According to ML-r²SCAN+D3, amorphous Ge-Se (47 at.% Se, balance Ge) (remark: a learned potential made the glass) has a formation energy per atom (ΔEf) of -0.09 eV/atom.

At the ML-r2SCAN level, amorphous AlSiON (26.6 at.% Al, 14.3 at.% Si, 40.2 at.% O and 18.9 at.% N) (remark: a learned potential made the glass) shows a formation energy per atom (ΔEf) of -2.38 eV/atom.

According to ML-r2SCAN, amorphous Y35Al35Si30 oxide (remark: a learned potential made the glass) has a formation energy per atom (ΔEf) of -3.31 eV/atom.

According to ML-r2SCAN, amorphous Ta67La33 oxide (remark: a learned potential made the glass) has a formation energy per atom (ΔEf) of -3.15 eV/atom.

At the ML-r²SCAN+D3 level, amorphous AsSbS2 (remark: a learned potential made the glass) shows a formation energy per atom (ΔEf) of -0.10 eV/atom.

According to ML-r²SCAN+D3, amorphous Se-Si-Ga (25 at.% Si and 6 at.% Ga, balance Se) (remark: a learned potential made the glass) has a formation energy per atom (ΔEf) of -0.37 eV/atom.

According to ML-r²SCAN+D3, amorphous Ge40Al13Te32Se15 (remark: a learned potential made the glass) has a formation energy per atom (ΔEf) of -0.14 eV/atom.

At the ML-r2SCAN level, amorphous Ga-Sc-Y-O (cation ratio Ga:Sc:Y = 61:31:8) (remark: a learned potential made the glass) shows a formation energy per atom (ΔEf) of -2.75 eV/atom.

At the ML-r²SCAN+D3 level, amorphous Se-Te (27 at.% Te, balance Se) (remark: a learned potential made the glass) shows a formation energy per atom (ΔEf) of 0.08 eV/atom.

At the ML-r2SCAN level, amorphous C35Sr35Si30 oxynitride with 32% N (remark: a learned potential made the glass) shows a formation energy per atom (ΔEf) of -2.37 eV/atom.

At the ML-r²SCAN+D3 level, amorphous As40Ge12S45Te3 (remark: a learned potential made the glass) shows a formation energy per atom (ΔEf) of -0.08 eV/atom.

At the ML-r2SCAN level, amorphous Si64Al22Y14 oxide (remark: a learned potential made the glass) shows a formation energy per atom (ΔEf) of -3.07 eV/atom.

According to ML-r²SCAN+D3, amorphous Se-As-Ga (21 at.% As and 21 at.% Ga, balance Se) (remark: a learned potential made the glass) has a formation energy per atom (ΔEf) of -0.31 eV/atom.

At the ML-r²SCAN+D3 level, amorphous As-Te-Si-Se (35 at.% Te, 10 at.% Si and 5 at.% Se, balance As) (remark: a learned potential made the glass) shows a formation energy per atom (ΔEf) of 0.07 eV/atom.

At the ML-r2SCAN level, amorphous Si68Al26Sc6 oxynitride with 27% N (remark: a learned potential made the glass) shows a formation energy per atom (ΔEf) of -2.43 eV/atom.

According to ML-r2SCAN, amorphous silicon lanthanum aluminum tantalum oxide (Si0.32La0.25Al0.24Ta0.19O1.85) (remark: a learned potential made the glass) has a formation energy per atom (ΔEf) of -3.21 eV/atom.

According to ML-r2SCAN, amorphous Si83Al17 oxynitride with 19% N (remark: a learned potential made the glass) has a formation energy per atom (ΔEf) of -2.51 eV/atom.

At the ML-r²SCAN+D3 level, amorphous Si45Sb21S34 (remark: a learned potential made the glass) shows a formation energy per atom (ΔEf) of -0.22 eV/atom.

At the ML-r2SCAN level, amorphous SiLaON (29.2 at.% Si, 7.8 at.% La, 49.2 at.% O and 13.9 at.% N) (remark: a learned potential made the glass) shows a formation energy per atom (ΔEf) of -2.62 eV/atom.

According to ML-r²SCAN+D3, amorphous Si24Se76 (remark: a learned potential made the glass) has a formation energy per atom (ΔEf) of -0.27 eV/atom.

According to ML-r²SCAN+D3, amorphous Ge-Se-Si (38 at.% Se and 20 at.% Si, balance Ge) (remark: a learned potential made the glass) has a formation energy per atom (ΔEf) of -0.09 eV/atom.

According to ML-r2SCAN, amorphous aluminum silicon titanium oxide (Al0.45Si0.31Ti0.24O1.775) (remark: a learned potential made the glass) has a formation energy per atom (ΔEf) of -3.04 eV/atom.

At the ML-r2SCAN level, amorphous Al41Se38La21 oxide (remark: a learned potential made the glass) shows a formation energy per atom (ΔEf) of -2.62 eV/atom.

At the ML-r2SCAN level, amorphous Ga93Al7 oxide (remark: a learned potential made the glass) shows a formation energy per atom (ΔEf) of -2.30 eV/atom.

According to ML-r2SCAN, amorphous Si65Sr19Mg16 oxide (remark: a learned potential made the glass) has a formation energy per atom (ΔEf) of -3.02 eV/atom.

At the ML-r2SCAN level, amorphous MgTaON (36.9 at.% Mg, 9.2 at.% Ta, 41.4 at.% O and 12.4 at.% N) (remark: a learned potential made the glass) shows a formation energy per atom (ΔEf) of -2.38 eV/atom.

According to ML-r2SCAN, amorphous Ti-doped SiO2 (21 cation % Ti) (remark: a learned potential made the glass) has a formation energy per atom (ΔEf) of -2.94 eV/atom.

According to ML-r2SCAN, amorphous silicon lanthanum yttrium oxide (Si0.53La0.26Y0.21O1.765) (remark: a learned potential made the glass) has a formation energy per atom (ΔEf) of -3.34 eV/atom.

According to ML-r2SCAN, amorphous Se62La38 oxide (remark: a learned potential made the glass) has a formation energy per atom (ΔEf) of -2.25 eV/atom.

At the ML-r2SCAN level, amorphous silicon magnesium oxide (Si0.63Mg0.37O1.63) (remark: a learned potential made the glass) shows a formation energy per atom (ΔEf) of -2.92 eV/atom.

According to ML-r²SCAN+D3, amorphous As15Si6Te79 (remark: a learned potential made the glass) has a formation energy per atom (ΔEf) of 0.11 eV/atom.

According to ML-r²SCAN+D3, amorphous S-Si (14 at.% Si, balance S) (remark: a learned potential made the glass) has a formation energy per atom (ΔEf) of -0.23 eV/atom.